Surrogate-model predictions for real and hypothetical materials (not first-principles results)

formula; space group; theory; result
Li₅BiS₄; Immm; ML-r2SCAN shifted to the HSE06 gap; Abbe number 8.2
Ni₁₂Ga₇GeAs₄; Pm; ML-r2SCAN; sunlight absorbed by an opaque piece 42.1 %
GaSb/In₀.₆₈₇₅Al₀.₃₁₂₅As₀.₄₃₇₅Sb₀.₅₆₂₅, (001) orientation, at the in-plane lattice constant of InAs; -; ML-HSE06 with spin–orbit coupling; estimated second layer's gap 0.635 eV
Si₆IrGe₂; P-62m; ML-r2SCAN+rVV10; resistivity times mean free path 21.0 ×10⁻¹⁶ Ω m²
Ca₃CeGa₃Ir; Cm; ML-r2SCAN; volume 24.7 Å³/atom
ScCu₄AuF₁₄; P312; ML-r2SCAN and HSE06; largest longitudinal g 25 mV m/N
CaLaGe₂; Amm2; ML-r2SCAN; mean interband ε2 from 800 to 2500 nm 16.1
La₂ScRh₃Ge₄; P-4m2; ML-r2SCAN; interband ε2 (0.75 eV) 39.8